Surrogate-model predictions

According to ML-r²SCAN+rVV10, Fm-3m TbTe(100) on Cmcm LaRh(001) has an interfacial work of separation of 1.22 J/m^2. According to ML-r²SCAN+rVV10, Im-3m V(110) on Pm-3m Sc3InN(110) has an interfacial work of separation of 2.36 J/m^2. At the ML-r²SCAN+rVV10 level, aluminum antimonide (110) with a strontium telluride (100) overlayer shows an interfacial work of separation of 0.28 J/m^2. At the ML-r²SCAN+rVV10 level, tantalum arsenide (001) with a V₃Sb(100) overlayer shows an interfacial work of separation of 5.13 J/m^2. At the ML-r²SCAN+rVV10 level, PrHg(100) with a tetragonal molybdenum dioxide (001) overlayer shows an interfacial work of separation of 3.06 J/m^2. At the ML-r²SCAN+rVV10 level, NiMnSb(111) with a titanium silicon carbide (0001) overlayer shows an interfacial work of separation of 3.63 J/m^2. At the ML-r²SCAN+rVV10 level, a film of lead(111) on B-terminated rhenium diboride (0001) (remark: this method has passed no lab check, and failed one on pairs that react) shows an interfacial work of separation of 1.01 J/m^2. At the ML-r²SCAN+rVV10 level, yttrium nitride (100) with a platinum(100) overlayer (remark: this method failed a lab check: work of separation) shows an interfacial work of separation of 2.67 J/m^2. According to ML-r²SCAN+rVV10, MgBe₂N₂(101̄1) with an AlB2-type yttrium disilicide (101̄0) overlayer (remark: this method failed a lab check: work of separation) has an interfacial work of separation of 0.69 J/m^2. At the ML-r²SCAN+rVV10 level, tantalum nitride (101̄1) [P6̄m2] with a platinum diselenide (0001) overlayer shows an interfacial work of separation of 2.23 J/m^2. At the ML-r²SCAN+rVV10 level, rhenium(101̄0) with a neodymium(0001) overlayer shows an interfacial work of separation of 3.52 J/m^2. According to ML-r²SCAN+rVV10, P-31m PbSb2O6(10-11) on P2/c InTaO4(010) has an interfacial work of separation of 1.39 J/m^2. At the ML-r²SCAN+rVV10 level, perovskite calcium stannate (001) with an antimony selenide (100) overlayer shows an interfacial work of separation of 0.65 J/m^2. According to ML-r²SCAN+rVV10, palladium monotelluride (101̄1) with a Ti₄O₅(100) overlayer has an interfacial work of separation of 2.18 J/m^2. According to ML-r²SCAN+rVV10, Cmcm SnSe(010) on Fm-3m CaS(100) has an interfacial work of separation of 0.41 J/m^2. At the ML-r²SCAN+rVV10 level, Pd₃B(001) with a molybdenum mononitride (101̄1) overlayer shows an interfacial work of separation of 3.24 J/m^2. At the ML-r²SCAN+rVV10 level, a film of lead(111) on α-cristobalite-type silica(111) (remark: this method failed a lab check: a work of adhesion's change between two substrates) shows an interfacial work of separation of 0.4 J/m^2. According to ML-r²SCAN+rVV10, gold(111) with a cobalt aluminide (100) overlayer has an interfacial work of separation of 3.36 J/m^2. According to ML-r²SCAN+rVV10, NbGa₃(101) with a platinum diselenide (0001) overlayer has an interfacial work of separation of 1.18 J/m^2. At the ML-r²SCAN+rVV10 level, sodium(110) with a Mo₃Ga(111) overlayer shows an interfacial work of separation of 1.54 J/m^2. According to ML-r²SCAN+rVV10, cuprous oxide (110) with a RbTbSe₂(101̄4) overlayer has an interfacial work of separation of 1.15 J/m^2. At the ML-r²SCAN+rVV10 level, palladium diarsenide (100) with a zirconium disilicide (010) overlayer shows an interfacial work of separation of 2.63 J/m^2. According to ML-r²SCAN+rVV10, P-6m2 NbN(10-12) on F-43m InAs(110) (remark: this method failed a lab check: work of separation) has an interfacial work of separation of 2.52 J/m^2. According to ML-r²SCAN+rVV10, a film of Al₃Sc(111) on beryllium oxide (101̄0) (remark: this method failed a lab check: a work of adhesion's change between two substrates) has an interfacial work of separation of 0.63 J/m^2.